Predictions of a model fitted to DFT for possibly hypothetical materials (not simulated directly):

formula & method & remark & n-type Schottky barrier [eV] \\
\hline
1L-InSe/W(110) & ML-r2SCAN+rVV10 with HSE06 band edges & this method failed a lab check & 1.1 \\
1L-GaTe/AuIn2(111) & ML-r2SCAN+rVV10 with HSE06 band edges & this method failed a lab check & 0.6 \\
1L-WSSe (S side down)/CoSi2(111) & ML-r2SCAN+rVV10 with HSE06 band edges & this method failed a lab check & 1.1 \\
1L-SnSe2/NbS2 & ML-r2SCAN+rVV10 with HSE06 band edges & this method failed a lab check & 1.0 \\
1L-WS2/graphite & ML-r2SCAN+rVV10 with HSE06 band edges & this method failed a lab check & 0.7 \\
1L-arsenene/HfSiS & ML-r2SCAN+rVV10 with HSE06 band edges & this method failed a lab check & 1.2 \\
1L-MoSSe (S side down)/Tl(0001) & ML-r2SCAN+rVV10 with HSE06 band edges & this method failed a lab check & 0.2 \\
1L-SnO/Y(10-10) & ML-r2SCAN+rVV10 with HSE06 band edges & this method failed a lab check & 1.7 \\